C13H18BrNO2S in P-1 by ML-r²SCAN+rVV10 -> vib. free energy (50 K) 208.4 meV per atom